Machine-learning estimates, not calculations

| Formula | Method | Remark | Interfacial work of separation [J/m2] |
|---|---|---|---|
| orthorhombic BaCu₂Se₂ (100)/rhombohedral RbLuSe₂ (0001) stack | surrogate r²SCAN+rVV10 | - | 0.45 |
| Fm-3m LaBi(100) on Fm-3m NdTe(100) | surrogate r²SCAN+rVV10 | - | 1.31 |
| trigonal Ti₃O (0001)/hexagonal K₃Sb (0001) stack | surrogate r²SCAN+rVV10 | this method failed a lab check: work of separation | 0.59 |
| Y(0001) on MoSi-ended Mo3Si(001) (A15 structure) | surrogate r²SCAN+rVV10 | this method has passed no lab check, and failed one on pairs that react | 3.19 |
| Al(001) on RhSi(001) (FeSi structure) | surrogate r²SCAN+rVV10 | this method has passed no lab check, and failed one on pairs that react | 2.58 |
| bcc V (100)/cubic PbTe (100) stack | surrogate r²SCAN+rVV10 | this method failed a lab check: work of separation | 2.02 |
| cubic GeTe (110)/tetragonal MgSiAs₂ (100) stack | surrogate r²SCAN+rVV10 | - | 0.57 |
| cubic YPd₃ (100)/hexagonal LaSeF (10-14) stack | surrogate r²SCAN+rVV10 | this method failed a lab check: work of separation | 1.68 |